Surrogate-model predictions

Tl (0001) [P6_3/mmc]/Pd (100) [Fm-3m] | ML-predicted r²SCAN+rVV10 | work of separation: 2.76 J/m²
CrO2 (100) [P4_2/mnm]/HoS (100) [Fm-3m] | ML-predicted r²SCAN+rVV10 | work of separation: 2.72 J/m²
TiSi2 (001) [Cmcm]/CdS (11-20) [P6_3mc] | ML-predicted r²SCAN+rVV10 (remark: this method failed a lab check: work of separation) | work of separation: 0.88 J/m²
Ti3AlN (100) [Pm-3m]/Zr2Ni (211) [I4/mcm] | ML-predicted r²SCAN+rVV10 | work of separation: 3.43 J/m²
interface between Ca (111) and Sr-terminated SrZrO3 (010) | ML-predicted r²SCAN+rVV10 (remark: this method failed a lab check: a work of adhesion's change between two substrates) | work of separation: 0.83 J/m²
RbAu (100) [Pm-3m]/RuSe2 (100) [Pa-3] | ML-predicted r²SCAN+rVV10 | work of separation: 0.93 J/m²
LiGa (110) [Fd-3m]/KSmS2 (10-14) [R-3m] | ML-predicted r²SCAN+rVV10 (remark: this method failed a lab check: work of separation) | work of separation: 0.64 J/m²
Ni3Sn4 (100) [C2/m]/TiAl (110) [P4/mmm] | ML-predicted r²SCAN+rVV10 | work of separation: 3.05 J/m²